Estimates, from a fitted model

For each compound: ML-estimated incompressibility [GPa]; ML-estimated thermal conductivity [W/(m K)]; ML-estimated melting point [K]
Ti0.07Ta0.93: 190 31.8 2866
BaGaP2HI10: 11 0.488 530
VCo2Ge (Fm-3m): 210 15.1 1647
AgSn2(VO4)3: 100 2.73 1322
Ba2NiTaO6: 160 3.39 2184
BiFe2O4 (R-3m): 90 3.37 1467
Na4Al2SO7: 55 1.75 1265
GdCr4Pd8: 150 18.3 1626